Machine-learning estimates, not calculations

4H-carborundum, complex of vanadium on the Si site and vanadium on the Si site by ML-predicted DFT-HSE06 (remark: shallow levels aren't counted) -> (0/+) thermodynamic transition level above the valence band edge 0.93 eV
rutile stannic oxide (No. 136), diffusion of interstitial N, 1- charge state by estimated DFT-r2SCAN -> migration barrier 1.52 eV
zircon-type ZrSiO₄, Be_Si-Ca_Si pair by surrogate DFT-HSE06 -> binding energy E_b ((Be_Si-Ca_Si) (q = 0) formed from Be_Si (q = 0) + Ca_Si (q = 0), energy released on pairing) 2.12 eV
gallium(III) nitride (GaN), F_N-Y_Ga pair by ML-predicted DFT-HSE06 -> binding energy E_b (p-type limit, E_F = E_v, energy released on pairing) 0.51 eV
m-hafnium dioxide, Fe_Hf-Nb_Hf pair by ML-estimated DFT-HSE06 -> binding energy E_b ((Fe_Hf-Nb_Hf) (q = -3) formed from Fe_Hf (q = -2) + Nb_Hf (q = -1), energy released on pairing) -0.33 eV
indium gallium zinc oxide (InGaZnO₄) (No. 10), F_O-Coᵢ pair, an ordered alloy by estimated DFT-HSE06 -> binding energy E_b ((F_O-Coᵢ) (q = +3) formed from F_O (q = +1) + Coᵢ (q = +2), energy released on pairing) -0.73 eV
TiO2 (P42/mnm), Ta migration by the interstitial mechanism, rutile, charge +5 by ML-DFT-r2SCAN -> migration barrier 1.33 eV
HfZrO4 (Pc), Mg on Zr's site next to a vacancy of O, an ordered alloy by estimated DFT-HSE06 (remark: shallow levels aren't counted) -> (4−/2−) thermodynamic transition level above the valence band edge 5.45 eV
2H-tungsten(IV) selenide (No. 194), Ti_W-Ti_W pair by estimated DFT-HSE06 (remark: shallow levels aren't counted) -> (3−/2−) thermodynamic transition level above the valence band edge 1.29 eV
wurtzite ZnO (P63mc), B on Zn's site next to Ti on Zn's site by ML-predicted DFT-HSE06 -> binding energy E_b ((B_Zn-Ti_Zn) (q = +2) formed from B_Zn (q = +1) + Ti_Zn (q = +1), energy released on pairing) -0.32 eV
zinc-blende AlAs (F-43m), Hf on Al's site next to Si on Al's site by surrogate DFT-HSE06 -> binding energy E_b ((Hf_Al-Si_Al) (q = +1) formed from Hf_Al (q = 0) + Si_Al (q = +1), energy released on pairing) 0.06 eV
ordered zinc-blende SiGe (No. 216), diffusion of interstitial La, 3+ charge state by ML-estimated DFT-r2SCAN -> migration barrier 1.59 eV